{"formula": "In/Al2O3", "xc": "ML-r2SCAN", "remark": "a learned potential made the glass; this method failed a lab check", "effective metal work function [eV]": 3.9}
{"formula": "Ti3Be/ZrO2", "xc": "ML-r2SCAN", "remark": "a learned potential made the glass; this method failed a lab check", "effective metal work function [eV]": 3.8}
{"formula": "Be3Ni/SiO2", "xc": "ML-r2SCAN", "remark": "a learned potential made the glass; this method failed a lab check", "effective metal work function [eV]": 3.9}
{"formula": "Re3Ba on amorphous ZrO2", "xc": "ML-r2SCAN", "remark": "a learned potential made the glass; this method failed a lab check", "effective metal work function [eV]": 3.5}
{"formula": "BaMo/HfO2", "xc": "ML-r2SCAN", "remark": "a learned potential made the glass; this method failed a lab check", "effective metal work function [eV]": 3.3}
{"formula": "AgCa/Al2O3", "xc": "ML-r2SCAN", "remark": "a learned potential made the glass; this method failed a lab check", "effective metal work function [eV]": 3.3}
{"formula": "In3Pt/ZrO2, interfacial oxygen 7 nm⁻²", "xc": "ML-r2SCAN", "remark": "a learned potential made the glass; this method failed a lab check", "effective metal work function [eV]": 4.9}
{"formula": "crystalline Ta3Al on amorphous HfSiO4", "xc": "ML-r2SCAN", "remark": "a learned potential made the glass; this method failed a lab check", "effective metal work function [eV]": 4.1}